Machine-learning estimates for possibly hypothetical materials

[ML-r2SCAN+U+rVV10] SnGa₂Cl₈ (Pc): C13 = 8 GPa
[ML-r2SCAN + SOC] NaRb₃W₂O₈ (P-3m1): energy separation of the spin-split conduction bands = 0 meV